Output of a DFT surrogate for known or invented materials

ML-r²SCAN+U gives Zr3CrFe2Sb3O18 [P-1] (at 300 K) a phonon thermal conductivity of the isotopically pure crystal of 8.4 W m⁻¹ K⁻¹.
ML-r2SCAN meta-GGA predicts that CaHfO17Sn2Sr4Te2 [P2_1/c, No. 14] has an isotope-pure κph at T = 300 K, averaged over directions (BTE, r2SCAN) of 3.9 W m⁻¹ K⁻¹.
ML-r2SCAN meta-GGA gives KSn2(PaO4)3 [R-3] (temperature: 300) an isotope-pure κph at T = 300 K, averaged over directions (BTE, r2SCAN) of 2.89 W m⁻¹ K⁻¹.
ML-r²SCAN+rVV10 predicts that Y4Sc3TaS11 [I4/m] (at 300 K) has a phonon thermal conductivity of the isotopically pure crystal of 2.59 W m⁻¹ K⁻¹.